Approximate values from a learned model for materials that may not exist

When GaSc3As4P in Aem2 is calculated with ML-r2SCAN+rVV10, the cohesive energy per atom is 4.54 eV/atom.
When Cu5ScLa4 in P4/mmm is calculated with ML-DFT-r2SCAN, the cohesive energy per atom is 4.05 eV/atom.
When RuPd2La4 in I-42d is calculated with ML-DFT-r2SCAN, the cohesive energy per atom is 4.90 eV/atom.
We ran ML-r2SCAN+rVV10 on (C6H16O2Gd2)(HI2O6)(IO3) in P21 and found that its cohesive energy per atom is 4.49 eV/atom.